None of the values below was calculated or measured; each is a machine-learned estimate of what the named method would yield. Some random noise has been added.

Property: overall binding energy; system: the vacancy-centred Be3AsV cluster in Ge (remark: all defects neutral); surrogate HSE value: 3.8 eV.
The table lists the surrogate HSE trapping energy (energy released when the neutral cluster binds one more neutral interstitial) for the defect in Si made by adding an interstitial Ag atom to a cluster of four In substituted next to a vacancy as about 1.7 eV.
When a vacancy with one Te and two S on neighbouring lattice sites in diamond cubic Si (Fd-3m) is treated with surrogate HSE, the total binding energy (neutral cluster relative to all its separate neutral parts, positive if bound) is 8.4 eV.
This section concerns the complex formed when interstitial Sc joins a dopant-vacancy complex of composition As3V in Si, whose incremental binding energy (separate cluster and interstitial minus the combined complex, all neutral) in surrogate HSE is about 3.15 eV.
In the surrogate HSE description of an extra Ni atom between lattice sites bound to a vacancy with three S on neighbouring lattice sites in diamond cubic silicon, the trapping energy (energy released when the neutral cluster binds one more neutral interstitial) is 1.2 eV.
The surrogate HSE number for the interstitial binding energy (relative to the existing neutral cluster and a distant neutral interstitial, positive if bound) of one Zn atom in an interstitial position held at the vacancy-centred Te4V cluster in Si is 0.24 eV.
According to surrogate HSE, the Eb (> 0 is attractive) for neutral defects for N on Ge's site next to interstitial Zn in zinc-blende SiGe (F-43m, an ordered alloy) equals about 2.8 eV.
We report the surrogate HSE binding energy (positive if they attract) (between neutral defects) for a cadmium–copper defect pair (Cd_Si–Cu_i) in Si (silicon) as 1.95 eV.
In the case of a substitutional beryllium impurity neighboring a substitutional selenium impurity in Si, the binding energy (positive if they attract) (between neutral defects) from surrogate HSE is 2.9 eV.
For the binding energy for neutral pair from neutral constituents (energy cost of separating the pair) of a magnesium–cadmium defect pair (Mg_Si–Cd_Si) in Si, surrogate HSE yields 1.2 eV.
